Machine-learning estimates, not calculations

formula & symmetry & system & method & remark & result \\
\hline
3C-SiC & F-43m & P substituting for Si with one Ga atom in place of a host C atom as its nearest neighbour & ML-HSE06 & shallow levels aren't counted & CBM-referenced depth of ε(+1/0) 1.54 eV \\
HfO2 & Pca21 & 1NN complex of Na occupying one Hf site with one Mn atom in place of a host Hf atom & estimated HSE06 & - & binding energy at E_F = the host's own trapped hole's level -0.31 eV \\
zinc-blende ZnS & - & Cu at an interstitial site directly beside O occupying one S site & ML-predicted HSE06 & shallow levels aren't counted & location of ε(+2/+1) above the valence band edge 0.33 eV \\
zinc-blende GaP & - & beryllium at a gallium site beside aluminum in place of one gallium atom & surrogate HSE06 & - & stabilization energy of the pair in Al_Ga(0) + Be_Ga(-1) → Al_Ga–Be_Ga(-1) 0.01 eV \\